Machine-learning estimates, not calculations

We ran ML-r2SCAN+rVV10 on Ni$_{3}$Ge (110) on NdCd (100) and found that its work of separation is 3.9 J/m².

When F-43m ZnS(110) on P-3m1 HfS2(0001) is calculated with ML-r2SCAN+rVV10, the work of separation is 0.2 J/m².

When Fm-3m Ir(111) on Cmcm YGe3(010) is calculated with ML-r2SCAN+rVV10, the work of separation is 4.2 J/m².

When YSi (001) on LuS (100) is calculated with ML-r2SCAN+rVV10, the work of separation is 1.2 J/m².

When K (110) on Hf$_{3}$Te$_{2}$ (001) is calculated with ML-r2SCAN+rVV10, the work of separation is 0.6 J/m².

We ran ML-r2SCAN+rVV10 on IrO$_{2}$ (100) on BaSe (100) (remark: this method failed a lab check: work of separation) and found that its work of separation is 1.3 J/m².

We ran ML-r2SCAN+rVV10 on Imma BaAg2(112) on P63/mmc WSe2(0001) (remark: this method failed a lab check: work of separation) and found that its work of separation is 0.7 J/m².

When Fm-3m Ni(111) on Pnma Pt2Ge3(100) is calculated with ML-r2SCAN+rVV10, the work of separation is 3.3 J/m².

We ran ML-r2SCAN+rVV10 on NbPd$_{3}$ (101) on ZrW$_{2}$ (111) and found that its work of separation is 5.5 J/m².

We ran ML-r2SCAN+rVV10 on Fddd TiSi2(010) on P6422 TaSi2(0001) and found that its work of separation is 4.1 J/m².

We ran ML-r2SCAN+rVV10 on Ru (10-10) on KErTe$_{2}$ (0001) (remark: this method failed a lab check: work of separation) and found that its work of separation is 0.5 J/m².

We ran ML-r2SCAN+rVV10 on Fm-3m ErAs(100) on Cmcm Sr3Sn2O7(100) (remark: this method failed a lab check: work of separation) and found that its work of separation is 1.4 J/m².

We ran ML-r2SCAN+rVV10 on Sr$_{2}$In$_{2}$O$_{5}$ (100) on MgRh$_{2}$O$_{4}$ (100) and found that its work of separation is 3.2 J/m².

We ran ML-r2SCAN+rVV10 on Zr$_{5}$Al$_{3}$C (0001) on Ni$_{2}$B (110) and found that its work of separation is 4.1 J/m².

When YbIn (110) on Pb (100) is calculated with ML-r2SCAN+rVV10, the work of separation is 1.2 J/m².

We ran ML-r2SCAN+rVV10 on NiAl (110) on top of Ta$_{2}$C (0001) (remark: this method has passed no lab check, and failed one on pairs that react) and found that its work of separation is 4.5 J/m².

We ran ML-r2SCAN+rVV10 on KNbO$_{3}$ (100) on InP (100) and found that its work of separation is 0.7 J/m².

We ran ML-r2SCAN+rVV10 on Ag(001) on V-ended VB2(0001) (aluminium diboride structure) (remark: this method has passed no lab check, and failed one on pairs that react) and found that its work of separation is 3.2 J/m².

We ran ML-r2SCAN+rVV10 on Ni$_{3}$Sn$_{4}$ (100) on Si (100) (remark: this method failed a lab check: work of separation) and found that its work of separation is 3.1 J/m².

We ran ML-r2SCAN+rVV10 on Mn$_{2}$Au (001) on TaN (11-20) (P-62m) and found that its work of separation is 2.9 J/m².

When YAlO$_{3}$ (110) on PbSb$_{2}$O$_{6}$ (11-20) is calculated with ML-r2SCAN+rVV10, the work of separation is 2.6 J/m².

We ran ML-r2SCAN+rVV10 on Ta (110) on top of PdCoO$_{2}$ (01−11) (remark: this method has passed no lab check, and failed one on pairs that react) and found that its work of separation is 4.4 J/m².

We ran ML-r2SCAN+rVV10 on Zn (0001) on TbN (100) (remark: this method failed a lab check: work of separation) and found that its work of separation is 1.1 J/m².

When HfN (100) on BiI$_{3}$ (0001) is calculated with ML-r2SCAN+rVV10 (remark: this method failed a lab check: work of separation), the work of separation is 0.9 J/m².

When P6/mmm YCu5(10-10) on R-3c AlF3(0001) is calculated with ML-r2SCAN+rVV10 (remark: this method failed a lab check: work of separation), the work of separation is 1.5 J/m².

When Cu$_{6}$Sn$_{5}$ (001) on LuRh$_{2}$ (100) is calculated with ML-r2SCAN+rVV10, the work of separation is 3.4 J/m².

When I-42d CuBSe2(101) on Pmn21 Cu2CdGeS4(010) is calculated with ML-r2SCAN+rVV10, the work of separation is 0.5 J/m².

When Cr$_{5}$B$_{3}$ (112) on IrGe$_{4}$ (10-10) is calculated with ML-r2SCAN+rVV10, the work of separation is 4.1 J/m².

We ran ML-r2SCAN+rVV10 on Al (001) on top of YB$_{2}$ (10−11) (remark: this method has passed no lab check, and failed one on pairs that react) and found that its work of separation is 2.6 J/m².

We ran ML-r2SCAN+rVV10 on Rb$_{2}$Se (110) on cubic La$_{2}$O$_{3}$ (110) and found that its work of separation is 0.8 J/m².

When body-centered cubic W (110) on HfB$_{12}$ (110) is calculated with ML-r2SCAN+rVV10, the work of separation is 5.7 J/m².

We ran ML-r2SCAN+rVV10 on Ta$_{2}$Ni (110) on LaMg$_{2}$ (110) and found that its work of separation is 3.2 J/m².